| Crystal | Functional | Remark | Total dielectric constant (electronic + ionic) |
|---|---|---|---|
| a-Al32Ge4Se64 (at.%) | ML-r2SCAN | a learned potential made the glass | 9.2 |
| a-Nb2O5–TiO2 (47.1 mol% Nb2O5, 52.9 mol% TiO2) | ML-r2SCAN | a learned potential made the glass | 26.9 |
| a-HfO2–Al2O3 (73.4 mol% HfO2, 26.6 mol% Al2O3) | ML-r2SCAN | a learned potential made the glass | 15.0 |
| a-SiO2–MgO–GeO2 (54 mol% SiO2, 38 mol% MgO, 8 mol% GeO2) | ML-r2SCAN | a learned potential made the glass | 6.42 |